Estimates, from a fitted model

Columns: ML-estimated formation enthalpy [eV/atom]; ML-estimated modulus of compression [GPa]; ML-estimated volume per atom [Å^3]
Eu2OsO5 | -2.61, 153, 13.3
Lu₂₄Sm₅ | -0.08, 45.3, 30
Cu₄Hf₃ | -0.15, 130, 16.0
Ni₂TiSi | -0.66, 181, 12.1
CdRbI₃ | -1.13, 14.9, 40
Co₂BeP | -0.53, 210, 9.8
ScI3 | -1.40, 13.9, 38
Mn0.3Fe0.7O | -1.62, 145, 10.5
YIO | -3.02, 37.8, 24
Ir₂Hg₃Y₆Sr₂O₁₈ | -2.61, 140, 13.5
RuBiSe | -0.26, 109, 21
CaLa₂BaO₅ | -3.46, 100, 16.9
tetragonal C₃Ga₂ (space group P-4c2) | 0.26, 98, 12.9
K2NaYCl6 | -2.43, 19.4, 28
Eu2WO6 | -3.09, 141, 13.0
Cs2KNdCl6 | -2.48, 17.6, 36
triclinic TlPH₂S₄ (space group P-1) | -0.34, 14.9, 21
ErOF | -4.23, 145, 12.8
Nb₂Ga | -0.27, 175, 16.9
Ta₃V₂ | -0.06, 189, 16.5
CuCd₂ | -0.01, 71, 18.1
SrMn2 | 0.09, 45.3, 23
Fe₂O | -0.80, 129, 11.0
Al₃Sc₂Br₁₅ | -1.62, 10.7, 32